Estimates, from a fitted model

Columns: ML-estimated melting point T_m [K]; ML-estimated atomic volume [Å³]
MnFe$_2$S$_4$ is 1237 17.3
Cu0.36Ag0.64I is 726 32
Rb6Sn2O5 is 912 25
K$_8$TiO$_6$ is 1127 19.5
Eu$_2$Sn$_2$PdO$_8$ is 1792 13.1
CsLuF$_4$ is 1238 18.3
Nd$_4$BiS$_4$IBr$_6$ is 1216 28
Si$_5$O is 1279 17.8
Nb$_2$Cu$_2$Se$_7$ is 1175 22
Sn$_5$H is 428 25
K$_3$SmBr$_6$ is 938 37
Cs$_4$LiClO$_6$ is 796 21
CsFe$_2$Ge$_2$ is 1087 23
CrSi3Cl15 is 419 27
Te2Bi2Rh3 is 1205 22
V5Sb7Pd9 is 1256 18.1
NbH$_5$ is 481 7.8
NiCr$_3$ is 1655 11.7
Ho$_{26}$Ru$_8$Au$_9$ is 1405 23
GaTeBr is 851 31
Ta$_5$LiMoO$_{15}$ is 1778 11.8
Al3Nb2 is 1934 16.4
Na$_8$TiO$_6$ is 1259 13.5
GaOF is 1690 10.8